Machine-learning estimates, not calculations

When the Ca_Al-O_i complex in wurtzite AlN is calculated with ML-HSE06, the binding energy (positive if they attract) (between neutral defects) is 0.99 eV.

When Sn occupying one Al site in the first coordination shell of a vacant O site in rhombohedral LaAlO3 is calculated with estimated HSE06, the pair binding energy at total charge +3 is -0.29 eV.

We ran surrogate HSE06 on a complex of Ga at a Hf site and an In_Hf substitution in hafnon, HfSiO4 (remark: shallow levels aren't counted) and found that its thermodynamic +1/0 level above the valence band is 0.2 eV.

When one Zn atom in place of a host Zr atom in the first coordination shell of the K_Zr substitutional defect in Hf0.5Zr0.5O2 in hafnia's polar orthorhombic form, with Hf and Zr in alternate (001) planes is calculated with surrogate HSE06 (remark: shallow levels aren't counted), the -3/-5 ionization level above the VBM is 2.44 eV.

When the Te_O-Mn_i pair in ferroelectric orthorhombic HfO2 is calculated with ML-predicted HSE06, the binding energy (positive if they attract) (between neutral defects) is 0.52 eV.

When Al occupying one Ga site in the first coordination shell of P at a site normally held by Sb in zinc-blende GaSb is calculated with estimated HSE06, the binding energy (positive if they attract) (between neutral defects) is 0.12 eV.

We ran surrogate HSE06 on a complex of Al in place of one Ti atom and W in place of one Ti atom in antiferrodistortive SrTiO3 (remark: shallow levels aren't counted) and found that its 0/-1 level relative to the VBM is 3.35 eV.

We ran ML-HSE06 on a silver atom occupying a silicon site next to a vacant oxygen site in sinoite (Si2N2O) and found that its fixed-charge binding energy (q = -2) is 2.67 eV.

When Al on Si's site next to Cl on C's site in 3C-SiC (space group F-43m) is calculated with ML-HSE06 (remark: shallow levels aren't counted), the thermodynamic charge transition level (+1/0) from the valence band is 2.07 eV.

When the nearest-neighbour pair of As occupying one O site and the N_O substitutional defect in alpha-quartz SiO2 (space group P3221) is calculated with ML-HSE06, the reaction energy gain for As_O(0) + N_O(-1) → As_O–N_O(-1) is 0.67 eV.

We ran estimated HSE06 on a nearest-neighbor pair of a Ni atom at an interstitial site and Nb at a Mg site in MgO (space group Fm-3m) and found that its energy lowering upon pairing, Nb_Mg(+3) + Ni_i(+1) → Nb_Mg–Ni_i(+4) is -1.43 eV.

We ran surrogate r2SCAN on Ca hopping via vacancies in Si (space group Fd-3m) (diamond-cubic, on Si's site, paired with a vacancy of Si, charge +2) and found that its migration enthalpy is 2.18 eV.

When the La_Zr-N_i pair in monoclinic ZrO2 is calculated with ML-estimated HSE06 (remark: shallow levels aren't counted), the +3/+2 level below the conduction band minimum is 4.77 eV.

When the Mg-on-Ge substitution as a nearest neighbour of the B-on-Ge substitution in alpha-quartz GeO2 (space group P3121) is calculated with ML-estimated HSE06, the fixed-charge binding energy (q = 0) is 1.61 eV.

We ran surrogate HSE06 on the B_Si-C_N pair in beta-Si3N4 (space group P63/m) (remark: shallow levels aren't counted) and found that its ε(+1/0) referenced to the valence band edge is 0.72 eV.

When the Si_W-Na_i complex in bulk 2H-WS2 is calculated with surrogate HSE06, the binding energy evaluated at mid-gap is 1.23 eV.